| crystal | theory | remark | Φ$_{Bn}$ [eV] |
|---|---|---|---|
| rhombohedral SrCeN$_2$ (10$\bar{1}$4) with a cubic ZrN (100) overlayer | ML-r2SCAN+rVV10 with HSE06 band edges | this method failed a lab check | 0.17 |
| cubic SrN$_2$O$_6$ (100) with a tetragonal MnIr (112) overlayer | ML-r2SCAN+rVV10 with HSE06 band edges | this method failed a lab check | 1.48 |
| tetragonal Ba$_2$HfS$_4$ (001) with a face-centered cubic Au (100) overlayer | ML-r2SCAN+rVV10 with HSE06 band edges | this method failed a lab check | -0.08 |
| Fm-3m Ir(111) on Pm-3m BaZrO3(100) | ML-r2SCAN+rVV10 with HSE06 band edges | this method failed a lab check | 2.11 |
| P63/mmc Ta2AlC(0001) on R-3m RbYS2(10-14) | ML-r2SCAN+rVV10 with HSE06 band edges | this method failed a lab check | 0.34 |
| orthorhombic perovskite GdGaO$_3$ (100) with a CsCl-type HoMg (110) overlayer | ML-r2SCAN+rVV10 with HSE06 band edges | this method failed a lab check; 4f levels left out | 1.35 |
| Pm-3m FeCo(110) on C2/c BiVO4(010) | ML-r2SCAN+rVV10 with HSE06 band edges | this method failed a lab check | 0.44 |
| orthorhombic ScAlN$_2$ (010) [wurtzite (10-10)] with a trigonal Ag$_2$F (10$\bar{1}$0) overlayer, coincidence cell 4 | ML-r2SCAN+rVV10 with HSE06 band edges | this method failed a lab check | 3.33 |
| Fm-3m YB12(100) on Imma Zn2SnO4(010) [spinel (110)] | ML-r2SCAN+rVV10 with HSE06 band edges | this method failed a lab check | 0.02 |
| cubic ZrO$_2$ (110) with a hexagonal Cr$_2$AlC (0001) overlayer, coincidence cell 2 | ML-r2SCAN+rVV10 with HSE06 band edges | this method failed a lab check | 0.93 |
| tetragonal SrS$_2$ (100) with a tetragonal Ni$_3$P (110) overlayer | ML-r2SCAN+rVV10 with HSE06 band edges | this method failed a lab check | 1.76 |
| hexagonal YSF (0001) with an α-Co$_2$Si (101) overlayer | ML-r2SCAN+rVV10 with HSE06 band edges | this method failed a lab check | 1.30 |
| R-3m Bi(01-12) on P-3m1 BaMg2Sb2(10-11) | ML-r2SCAN+rVV10 with HSE06 band edges | this method failed a lab check | 0.86 |
| Pm-3m HfRu(110) on I-42m Cu2CdGeSe4(001) | ML-r2SCAN+rVV10 with HSE06 band edges | this method failed a lab check | 0.32 |
| β-Li$_3$Sb (111) with a cubic ScAl$_3$ (100) overlayer | ML-r2SCAN+rVV10 with HSE06 band edges | this method failed a lab check | 0.53 |
| orthorhombic perovskite NaMgF$_3$ (101) with a hexagonal Mg (10$\bar{1}$0) overlayer | ML-r2SCAN+rVV10 with HSE06 band edges | this method failed a lab check | 2.15 |
| rhombohedral NaBiO$_3$ (0001) with a trigonal PtSe$_2$ (0001) overlayer | ML-r2SCAN+rVV10 with HSE06 band edges | this method failed a lab check | 0.22 |
| Fm-3m Au(111) on P-4m2 Ga2AsP(100) [zincblende (110)] | ML-r2SCAN+rVV10 with HSE06 band edges | this method failed a lab check | 1.15 |
| α-Zn$_2$SiO$_4$ (21$\bar{3}$1) with an orthorhombic FeAl$_6$ (100) overlayer | ML-r2SCAN+rVV10 with HSE06 band edges | this method failed a lab check | 0.70 |
| tetragonal CdGeAs$_2$ (110) with an orthorhombic AuSn$_4$ (010) overlayer | ML-r2SCAN+rVV10 with HSE06 band edges | this method failed a lab check | 0.12 |
| trigonal GaPO$_4$ (0001) with a hexagonal Zr (10$\bar{1}$1) overlayer | ML-r2SCAN+rVV10 with HSE06 band edges | this method failed a lab check | 1.36 |
| I41/amd Sn(110) on F-43m AlP(110) | ML-r2SCAN+rVV10 with HSE06 band edges | this method failed a lab check | 0.84 |
| orthorhombic Y$_3$TaO$_7$ (110) with a tetragonal Pd$_4$S (100) overlayer | ML-r2SCAN+rVV10 with HSE06 band edges | this method failed a lab check | 2.09 |
| P63/mmc Hf(10-10) on P4/mmm K2PdCl4(001) | ML-r2SCAN+rVV10 with HSE06 band edges | this method failed a lab check | 0.34 |